Compound	Symmetry	System	Theory	Remark	Result
Cu2GeTeS2	Imm2	Mg on Cu's site	an ML model of the study of a defect (r2SCAN, against HSE06's band edges)	further charges may be stable	mid-gap defect formation energy in the most favourable chemical-potential limit 0.77 eV
Cu₂ZnSnS₄	I4̄2m	tin-site ruthenium, under the most favorable growth conditions for the defect	ML-r2SCAN with HSE06 band edges	further charges may be stable	defect formation energy with EF halfway between the VBM and CBM 1.77 eV
Ba₃Sr₉Al₄Sb₁₂	C2/m	aluminum vacancy, under the most favorable growth conditions for the defect	ML-r2SCAN+rVV10 with HSE06 band edges	further charges may be stable	defect formation energy with EF halfway between the VBM and CBM 1.27 eV
Sr₂Pd₇O₁₆	R3̄	oxygen self-interstitial, under the most favorable growth conditions for the defect	ML-r2SCAN with HSE06 band edges	further charges may be stable	defect formation energy with EF halfway between the VBM and CBM 1.85 eV
Na3Ba2EuBiSb2	Amm2	Sb vacancy, in the growth that favours it most	ML-r2SCAN with HSE06 band edges	further charges may be stable	defect formation energy with EF halfway between the VBM and CBM 0.91 eV
HfO₂	Pnma	oxygen-site sulfur, under the most favorable growth conditions for the defect	ML-r2SCAN with HSE06 band edges	further charges may be stable	defect formation energy with EF halfway between the VBM and CBM 2.71 eV
Al₄NpO₇	Pmn2₁	oxygen vacancy, under the most favorable growth conditions for the defect	ML-r2SCAN with HSE06 band edges	further charges may be stable	defect formation energy with EF halfway between the VBM and CBM 1.56 eV
BaCd₂Sb₂	P3̄m1	hydrogen in an interstitial position, under the most favorable growth conditions for the defect	ML-r2SCAN+rVV10 with HSE06 band edges	further charges may be stable	defect formation energy with EF halfway between the VBM and CBM 1.59 eV